MoSn2GeTe4 (P2/m)
functional: ML-r²SCAN+rVV10
quasi-static Q_LSPR (−ε1/ε2) at 633 nm: 0.04

RhMg5 (Cmmm)
functional: ML-DFT (r2SCAN)
quasi-static Q_LSPR (−ε1/ε2) at 633 nm: 0.39

Ti4Bi2Pd17W (P-42m)
functional: ML-DFT (r2SCAN)
quasi-static Q_LSPR (−ε1/ε2) at 633 nm: 0.03

Ba4La2Ni2Ge2Rh3C6 (R-3)
functional: ML-DFT (r2SCAN)
quasi-static Q_LSPR (−ε1/ε2) at 633 nm: 0.03

Ga4InSr5 (P4/mmm)
functional: ML-DFT (r2SCAN)
quasi-static Q_LSPR (−ε1/ε2) at 633 nm: 1.05

TiSc (Amm2)
functional: ML-DFT (r2SCAN)
quasi-static Q_LSPR (−ε1/ε2) at 633 nm: 0.03

GaCo2Zn (I-4m2)
functional: ML-DFT (r2SCAN)
quasi-static Q_LSPR (−ε1/ε2) at 633 nm: 0.21

Co5Pt6Cu (P3m1)
functional: ML-DFT (r2SCAN)
quasi-static Q_LSPR (−ε1/ε2) at 633 nm: 0.49

Nb5W11 (Pm)
functional: ML-DFT (r2SCAN)
quasi-static Q_LSPR (−ε1/ε2) at 633 nm: 0.11

Zn3B4MoN2 (R-3m)
functional: ML-DFT (r2SCAN)
quasi-static Q_LSPR (−ε1/ε2) at 633 nm: 0.02

BaRu2Al9 (P6/mmm)
functional: ML-DFT (r2SCAN)
quasi-static Q_LSPR (−ε1/ε2) at 633 nm: 0.00

Pt3S (I41md)
functional: ML-DFT (r2SCAN)
quasi-static Q_LSPR (−ε1/ε2) at 633 nm: 0.15

Ti6CoAu (Pm-3)
functional: ML-DFT (r2SCAN)
quasi-static Q_LSPR (−ε1/ε2) at 633 nm: 0.43

La2Al3Si (Pmm2)
functional: ML-DFT (r2SCAN)
quasi-static Q_LSPR (−ε1/ε2) at 633 nm: 0.09

Sc3Fe2Co2Cu6Ni15 (R3m)
functional: ML-DFT (r2SCAN)
quasi-static Q_LSPR (−ε1/ε2) at 633 nm: 0.37

MgPtCu2 (I-4m2)
functional: ML-DFT (r2SCAN)
quasi-static Q_LSPR (−ε1/ε2) at 633 nm: 0.65

Pd3Cu (Pm-3m)
functional: ML-DFT (r2SCAN)
quasi-static Q_LSPR (−ε1/ε2) at 633 nm: 0.80

Y2RuPt3Sb4 (P-4m2)
functional: ML-DFT (r2SCAN)
quasi-static Q_LSPR (−ε1/ε2) at 633 nm: 0.02

Ag2Pd3Sn4Cu (P-4m2)
functional: ML-DFT (r2SCAN)
quasi-static Q_LSPR (−ε1/ε2) at 633 nm: 0.96

LaIn2Cu (P4mm)
functional: ML-DFT (r2SCAN)
quasi-static Q_LSPR (−ε1/ε2) at 633 nm: 0.30

Ba2F3CuP4 (P-4m2)
functional: ML-DFT (r2SCAN)
quasi-static Q_LSPR (−ε1/ε2) at 633 nm: 0.00

CuPtSi (P21/c)
functional: ML-DFT (r2SCAN)
quasi-static Q_LSPR (−ε1/ε2) at 633 nm: 0.10

Sr2LaPt4Ge2 (C2/m)
functional: ML-DFT (r2SCAN)
quasi-static Q_LSPR (−ε1/ε2) at 633 nm: 0.18

Na3IrB (P4/nmm)
functional: ML-DFT (r2SCAN)
quasi-static Q_LSPR (−ε1/ε2) at 633 nm: 1.50